P213 RhSi(110) on P4mm BaTiO3(100), fit 2 by ML-r2SCAN+rVV10 (remark: this method failed a lab check) → work of separation 1.4 J/m²